the Ti2CCl2/1L-Bi2Se3 contact was studied in ML-r2SCAN+rVV10 with HSE06 band edges (remark: this method failed a lab check), where its n-type SBH equals -0.57 eV.
Within ML-r2SCAN+rVV10, C24H20GaCl4P in I-4, #82 is found to have a modulus of rigidity of 4.66 GPa.
Within ML-DFT (r2SCAN), K4MgP14 in R32, #155 (temperature: 300) is found to have a mean κ_lat at room temperature with no phonon–isotope scattering (r2SCAN phonon BTE) of 0.34 W m⁻¹ K⁻¹.
Within ML-r2SCAN+rVV10 with HSE06 band edges, Cr on Cu's site in Cu2CdSnTe3Se in Cm (in the growth that favours it most) (remark: further charges may be stable) is found to have a defect formation energy E^f for a mid-gap Fermi level of 1.44 eV.